Calculated results with some random noise added

- monoclinic HfO2 (space group P21/c), vacancy of O next to a vacancy of O: approximate hybrid DFT (HSE06) pairing energy (isolated defects minus complex) for V_O′ + V_O′ → (V_O-V_O)′′ 0.79 eV